ML-r2SCAN+rVV10 gives Cs2Au2Sb2Bi5 (P-1) a predicted E_gap of 0.0 eV.
ML-DFT (r2SCAN) gives Sn₂Pt₃Sc₃As (Cm) a predicted E_gap of 0.1 eV.
ML-DFT (r2SCAN) gives TlSeO₄ (R-3) a predicted E_gap of 2.5 eV.
ML-DFT (r2SCAN) predicts that Mn2Ga2IrPd2Pt5 (P-3m1) has a predicted E_gap of 0.0 eV.
ML-r2SCAN+rVV10 gives NbO₅P (Pna2₁) a predicted E_gap of 3.3 eV.
ML-DFT (r2SCAN) predicts that Ca2PoIrF12 (P-4n2) has a predicted E_gap of 0.8 eV.
ML-DFT (r2SCAN) gives Ca13Ir2 (P-1) a predicted E_gap of 0.0 eV.
ML-DFT (r2SCAN) gives BeB₄C₂N₂ (P3) a predicted E_gap of 1.1 eV.
ML-DFT (r2SCAN) predicts that BiPt₄Au₄ (I4/mmm) has a predicted E_gap of 0.0 eV.
ML-DFT (r2SCAN) predicts that Sr3Os4Ga4 (Pbam) has a predicted E_gap of 0.0 eV.
ML-DFT (r2SCAN) gives PtIrH (Cmcm) a predicted E_gap of 0.0 eV.
ML-DFT (r2SCAN) predicts that CuAuRuCa (P4/nmm) has a predicted E_gap of 0.0 eV.